Estimated by a model fitted to DFT

estimated r2SCAN+rVV10 gives Fm-3m Ag(110) on Pm-3m HoMg(100) an ideal work of separation (W_sep) of 2.4 J/m².

estimated r2SCAN+rVV10 predicts that CuAl2 (110) covered by ScSb (100) has an ideal work of separation (W_sep) of 1.3 J/m².

estimated r2SCAN+rVV10 gives cubic CdS (110) covered by Ti5Se4 (110) (remark: this method failed a lab check: work of separation) an ideal work of separation (W_sep) of 0.6 J/m².

estimated r2SCAN+rVV10 predicts that TiSb2 (110) covered by ZrTe (10-11) has an ideal work of separation (W_sep) of 1.9 J/m².